Compound & Functional & r²SCAN orientation-averaged coefficient of linear thermal expansion at 300 K [10⁻⁶/K] \\
\hline
τ-boride Hf$_{2}$Ni$_{21}$B$_{6}$ & ML-r2SCAN, quasi-harmonic to first order & 9.4 \\